These calculated values have been blurred a little, so none is exact

baddeleyite-type HfO2, Ba_Hf-Si_Hf complex; approximate HSE06 (remark: the host may rearrange around Ba_Hf–Si_Hf(0)); location of ε(0/-2) above the valence band edge 1.23 eV
sapphire (Al2O3), La at an Al site beside a La_Al substitution; approximate HSE06; energy of the +2/+1 transition above the valence band top 0.43 eV